Estimates, from a fitted model

Each compound, then its ML-estimated band gap [eV]
RbYTe₂S₆ | 1.9
Cs₂SBr₆ | 2.2
Tb₀.₀₃Eu₀.₉₇ZrS₃ | 1.1
AgDyTe₂ | 1.2
W₀.₂₅Mo₀.₇₅O₃ | 2.7
Br₁.₂I₂.₈Ge | 2.5
Sc₂NdGdO₆ | 5.6
Dy₄Te₂.₉₇F₀.₀₃S₄ (C2/m) | 1.4
Dy₃Ga₀.₆Sc₀.₄S₆ | 2.4
CrTl(PS3)2 | 1.5
Ru₃Bi₂La₂O₁₂ | 0.50
CsNiCO3F | 4.2
Ag₀.₄₇K₀.₅₃AsSe₂ | 1.7
SrZnS₀.₉₅Se₀.₀₅O | 3.3
Bi4SnS7 | 0.8
K2Bi8O13 | 2.8